Estimated by a model fitted to DFT

| Crystal | Method | Remark | W_sep [J/m2] |
|---|---|---|---|
| tetragonal MnPd (001)/tetragonal Fe2B (101) interface | ML-r2SCAN+rVV10 | - | 3.8 |
| hexagonal VP (10-10)/orthorhombic ZnCl2 (010) interface | ML-r2SCAN+rVV10 | this method failed a lab check: work of separation | 0.9 |